Estimated by a model fitted to DFT

Crystal	Symmetry	Case	Method	Remark	Result
zinc-blende SiGe	F-43m	Ag on the Ge sublattice with the C-on-Si substitution as its nearest neighbour, an ordered alloy	ML-estimated HSE06	-	energy lowering upon pairing, Ag_Ge(0) + C_Si(0) → Ag_Ge–C_Si(0) 0.62 eV
alpha-quartz SiO2	P3221	Fe_Si-Cu_i pair	surrogate HSE06	-	complex binding energy, Fe_Si(0) + Cu_i(+1) → Fe_Si–Cu_i(+1) 1.99 eV
Si2N2O	Cmc21	vacancy on the N sublattice adjacent to an interstitial Li atom	surrogate HSE06	-	charge-conserving binding energy for v_N(+1) + Li_i(+1) → v_N–Li_i(+2) -0.39 eV
bixbyite Sc2O3	-	Ta_Sc-Zr_Sc pair	surrogate HSE06	-	binding energy (positive if they attract) (Ta_Sc(0) + Zr_Sc(0) → Ta_Sc–Zr_Sc(0)) 0.45 eV
monoclinic ZrO2	-	Te_O-Li_i pair	ML-estimated HSE06	-	binding energy with pair and constituents neutral 0.45 eV
zinc-blende GaSb	F-43m	Ge_Ga-N_Sb complex	ML-estimated HSE06	-	defect-pair binding energy for Ge_Ga(+1) + N_Sb(0) → Ge_Ga–N_Sb(+1) -0.12 eV
rhombohedral LaAlO3	R-3c	N on O's site next to S on O's site	ML-estimated HSE06	-	binding energy (Fermi level at the valence band's top) -1.61 eV
wurtzite GaN	-	Na_i defect next to one Hf atom in place of a host Ga atom	estimated HSE06	-	binding energy for E_F pinned at the valence band's top -0.38 eV
Ge	Fd-3m	Br_i carrying total charge -1, diamond-cubic	estimated r2SCAN	-	hopping barrier for long-range diffusion 1.12 eV
diamond	-	Sn at a site normally held by C as a nearest neighbour of F at an interstitial site	ML-predicted HSE06	shallow levels aren't counted	distance of the 0/-1 level below the conduction band 4.3 eV
sapphire (Al2O3)	-	Fe at an Al site paired with a vacancy on the Al site	ML-estimated HSE06	shallow levels aren't counted	-3/-4 level, VBM-referenced 5.61 eV
HfSiO4	I41/amd	extra N atom between lattice sites with the Cu-on-Si substitution as its nearest neighbour	estimated HSE06	-	pair binding energy (Cu_Si(-3) + N_i(-1) → Cu_Si–N_i(-4)) -0.9 eV
HfO2	Pca2_1	interstitial vanadium atom next to an indium-for-hafnium substitution	estimated hybrid DFT (HSE06)	-	binding energy (positive if they attract) (In_Hf(-1) + vanadium_i(-3) → In_Hf–vanadium_i(-4)) 0.03 eV
Si3N4	-	0 state of diffusing Ti interstitials, β-phase	surrogate r2SCAN	-	energy barrier for diffusion (excluding formation) 0.66 eV
bulk hexagonal BN	-	P on B's site next to Y on B's site	ML-HSE06	-	binding energy (positive if they attract) (P_B(0) + Y_B(0) → P_B–Y_B(0)) 0.93 eV
rutile GeO2	-	Sb on Ge's site next to interstitial Mn	ML-HSE06	-	neutral complex dissociation energy 0.11 eV